Approximate values from a learned model for known or invented materials (not calculations)

Task: estimate the ML-DFT (r2SCAN) result for amorphous Si85Ta15 oxynitride with 12% N (remark: a learned potential made the glass).
Answer: estimated band gap including tail states 2.90 eV

Task: estimate the ML-DD-RSH-CAM result for Y on Ba's site in BaGa2Ge2O8 in P21/c (remark: further charges may be stable).
Answer: transition level ε(+1/0) measured from the VBM 6.57 eV

Q: What does ML-r2SCAN+rVV10 with HSE06 band edges give for RuAl(110)/GeO2(0001) (quartz type)?
A: The electron barrier height is 0.49 eV.

Task: estimate the ML-DFT (r2SCAN) result for the (100) facet of MgPdBi in Pnma, orthorhombic.
Answer: workfunction 3.83 eV

Task: estimate the ML-r2SCAN+U result for Ag6AlF12 in R-3, rhombohedral.
Answer: estimated band-gap energy 0.00 eV

Task: estimate the ML-DFT (r2SCAN) result for the (110) facet of Ca4ZrTi3Ge4O20 in P-1, triclinic.
Answer: valence band maximum below the vacuum level 6.87 eV

Task: estimate the ML-DFT (r2SCAN) result for Sr4AgTa3O12 in P21/c, monoclinic.
Answer: conduction-band effective mass 1.03 mₑ

Task: estimate the ML-DFT (r2SCAN) result for HgW2Se4 in P-3m1, trigonal.
Answer: optical dielectric constant calculated with r2SCAN 12.5

Q: What does ML-r2SCAN+rVV10 with HSE06 band edges give for Cu(001)/rock salt-type SrO(001)?
A: The electron barrier height is 2.20 eV.

Q: What does ML-r2SCAN+U give for CaNdCoO4 in I4mm?
A: The shear modulus of elasticity is 103 GPa.

Q: What does ML-r2SCAN+rVV10 give for ZnBe2Te3 in Cmc21, orthorhombic?
A: The shear modulus of elasticity is 35.5 GPa.

Task: estimate the ML-DFT (r2SCAN) result for the (10-12) facet of TiV3Sb2 in P-6m2, hexagonal.
Answer: workfunction 4.11 eV